# Surrogate-model predictions for materials that may not exist (not first-principles results)

ML-r2SCAN meta-GGA predicts that RbBeCrS3 (rubidium beryllium chromium sulfide) [No. 63] has a bulk modulus K of 45.1 GPa.

ML-r2SCAN meta-GGA predicts that Nd2Al3Zn3In2Ag2 [No. 194] has a bulk modulus K of 80 GPa.

ML-r2SCAN meta-GGA gives Al2IrB (aluminum iridium boride) [No. 63] a bulk modulus K of 189 GPa.

ML-r2SCAN meta-GGA gives Cu5Au5In2 [C2/m] a bulk modulus K of 135 GPa.

ML-r2SCAN+U gives K6Rb2MnW6O24·12H2O [No. 166] a bulk modulus K of 29.5 GPa.

ML-GGA-PBEsol predicts that the Pt-In compound Pt2In3 [No. 5] has a bulk modulus K of 123 GPa.

ML-r2SCAN meta-GGA predicts that InMo2N3 (indium molybdenum nitride) [No. 160] has a bulk modulus K of 228 GPa.

ML-r2SCAN meta-GGA gives NiAs3Pb3Se5 [No. 65] a bulk modulus K of 51.8 GPa.

ML-r2SCAN+rVV10 predicts that Hf3Si2As4 [No. 62] has a bulk modulus K of 131 GPa.

ML-r2SCAN+rVV10 predicts that PbSnP4N8 [No. 160] has a bulk modulus K of 105 GPa.

ML-r2SCAN meta-GGA gives NaMg7O16 (sodium magnesium oxide) [No. 191] a bulk modulus K of 110 GPa.

ML-r2SCAN meta-GGA predicts that ordered Cs0.5K0.25RbLi0.25TeO3 [No. 150] has a bulk modulus K of 23.1 GPa.

ML-r2SCAN meta-GGA gives Hf4VY3 [P4/mmm] a bulk modulus K of 69 GPa.

ML-r2SCAN+rVV10 predicts that Ra3SbI3 [P212121] has a bulk modulus K of 18.9 GPa.

ML-GGA-PBEsol gives Sc8Au4Ga3Sn [Pm-3m] a bulk modulus K of 99 GPa.

ML-r2SCAN meta-GGA gives Ca2Ir4AgGe3 (calcium iridium silver germanide) [No. 115] a bulk modulus K of 144 GPa.

ML-r2SCAN meta-GGA predicts that Na3AgCl4 [I4/mmm] has a bulk modulus K of 31.3 GPa.

ML-r2SCAN meta-GGA gives CsMn(CN)3 [P21/c] a bulk modulus K of 25.5 GPa.

ML-r2SCAN+rVV10 gives Na3CuSe4 (sodium copper selenide) [No. 113] a bulk modulus K of 32.3 GPa.

ML-r2SCAN meta-GGA predicts that CaLa2SiSbPd14 [No. 146] has a bulk modulus K of 128 GPa.

ML-r2SCAN meta-GGA predicts that Cs3GePtO6 [No. 139] has a bulk modulus K of 39.8 GPa.

ML-r2SCAN meta-GGA gives the Mg-Rh-Ag compound Mg3Rh2Ag [No. 13] a bulk modulus K of 103 GPa.

ML-r2SCAN meta-GGA predicts that Ba2PbSi2O6(SO4) [No. 62] has a bulk modulus K of 64 GPa.

ML-r2SCAN+rVV10 gives Ba2TlCd2Ag3Se7 [P-1] a bulk modulus K of 42.1 GPa.